Estimated by a model fitted to DFT

gallium phosphide (111)B on Bi<sub>2</sub>Te<sub>2</sub>Se(0001); surrogate r²SCAN+rVV10; work of separation per unit area: 0.42 J m-2
ruthenium aluminide (110) deposited on Mo-terminated cubic perovskite-structured strontium molybdate(IV) (001); surrogate r²SCAN+rVV10 (remark: this method has passed no lab check, and failed one on pairs that react); interface separation energy: 2.57 J m-2
vanadium nitride (100) on niobium monoxide (100); surrogate r²SCAN+rVV10; work of separation per unit area: 4.36 J m-2
cobalt aluminide (110) on scandium trialuminide (111); surrogate r²SCAN+rVV10; work of separation per unit area: 3.26 J m-2
Fm-3m TiN(100) on I4/mmm TiH2(101); surrogate r²SCAN+rVV10; work of separation per unit area: 1.54 J m-2
zirconium disilicide (021) on HoTl(110); surrogate r²SCAN+rVV10; work of separation per unit area: 2.29 J m-2
I4/mcm Co2B(101) on P6/mmm LaZn5(10-10); surrogate r²SCAN+rVV10; work of separation per unit area: 3.44 J m-2
iron palladium (101) on praseodymium oxybromide (001); surrogate r²SCAN+rVV10 (remark: this method failed a lab check: work of separation); work of separation per unit area: 0.48 J m-2
Pa-3 PdSb2(100) on P63/mmc Re(10-10); surrogate r²SCAN+rVV10; work of separation per unit area: 2.66 J m-2
diplatinum silicide (112) on lithium phosphide (10-10); surrogate r²SCAN+rVV10 (remark: this method failed a lab check: work of separation); work of separation per unit area: 1.76 J m-2
tantalum arsenide (101) on Co<sub>2</sub>Al<sub>9</sub>(001); surrogate r²SCAN+rVV10; work of separation per unit area: 3.11 J m-2
Fm-3m YH2(110) on R-3 MgTiO3(01-12); surrogate r²SCAN+rVV10 (remark: this method failed a lab check: work of separation); work of separation per unit area: 1.7 J m-2
tantalum nitride (10-11) (P-6m2) on lead sesquioxide (10-1); surrogate r²SCAN+rVV10 (remark: this method failed a lab check: work of separation); work of separation per unit area: 5.26 J m-2
chromium(100) on TaNi<sub>2</sub>(112); surrogate r²SCAN+rVV10; work of separation per unit area: 4.04 J m-2
tantalum digermanide (0001) on c-BN(100); surrogate r²SCAN+rVV10 (remark: this method failed a lab check: work of separation); work of separation per unit area: 2.13 J m-2
TbHg(111) on HfRu(110); surrogate r²SCAN+rVV10; work of separation per unit area: 3.01 J m-2